Estimated by a model fitted to DFT

ML-predicted DFT-HSE06 predicts that Mo on Hf's site next to a vacancy of O in monoclinic HfO2 in P21/c has a binding energy (positive if they attract) (Mo_Hf(0) + v_O(+2) → Mo_Hf–v_O(+2)) of 0.25 eV.

ML-estimated DFT-HSE06 gives a defect pair of a Mn interstitial and substitutional Sb in diamond cubic silicon in Fd$\bar{3}$m a binding energy (positive if they attract) (Sb_Si(+1) + Mn_i(+1) → Sb_Si–Mn_i(+2)) of -0.22 eV.

ML-predicted DFT-HSE06 gives a defect pair of a C vacancy defect and Zn on the Si site in 3C-silicon carbide in F$\bar{4}$3m a binding energy (positive if they attract) (Fermi level at the valence band's top) of 1.99 eV.

estimated DFT-r2SCAN gives Si migration by the vacancy mechanism in ZrO2 in P21/c (monoclinic, on O's site, paired with a vacancy of O, charge -2) a migration barrier of 2.93 eV.